Q: What does ML-r2SCAN meta-GGA give for CaSnCrTi3O8 [R3m]?
A: The estimated electronic band gap is 0.16 eV.

Q: What does ML-r²SCAN+rVV10 give for Cs₈Rb₁₂I₅Br₁₅ [Cc]?
A: The conduction-band effective mass is 0.39 m0.

Q: What does ML-r²SCAN+rVV10 give for PdCoO₂(011̄2) grown on hexagonal MoS₂(0001) (remark: this method failed a lab check)?
A: The work of separation (WoS) is 0.63 J/m².

Task: estimate the ML-HSE06 hybrid DFT result for SrIn₂As₂ [P6₃/mmc].
Answer: static dielectric constant 16.7

Q: What does ML-HSE06 hybrid DFT give for the point defect Oᵢ in calcium metagermanate [Cmcm] (remark: further charges may be stable)?
A: The charge-state transition level (+/0) referenced to the VBM is 1.12 eV.

Q: What does ML-r2SCAN meta-GGA give for a (112)-oriented surface of ZrFeC₆ [P4/mmm]?
A: The DFT-r2SCAN adsorption energy of atomic hydrogen is -0.39 eV.

Q: What does ML-r²SCAN+rVV10 give for ML BiOCl contacted by Ga(010)?
A: The unrelaxed W_sep is 0.21 J/m².

Q: What does ML-r2SCAN meta-GGA give for Ba₂₆LuO₂₆N [Fm3̄m]?
A: The static dielectric constant is 57.1.

Task: estimate the ML-HSE06 hybrid DFT result for the point defect Liᵢ in magnesium monoxide [F4̄3m] (remark: further charges may be stable).
Answer: charge-state transition level (+/0) referenced to the VBM 5.43 eV

Task: estimate the ML-r2SCAN meta-GGA result for Sr₄Al₂Co₂GeO₁₄ [P1̄].
Answer: effective mass (holes) 3.5 m0

Q: What does ML-r2SCAN meta-GGA give for Rb₂Ta₂Pb₂WO₁₁ [Imma]?
A: The effective mass (holes) is 1.49 m0.

Task: estimate the ML-r²SCAN+D3 result for a-Si₇Sb₈Te₂₅S₆₀ (at.%) (remark: a learned potential made the glass).
Answer: energy of formation per atom -0.10 eV/atom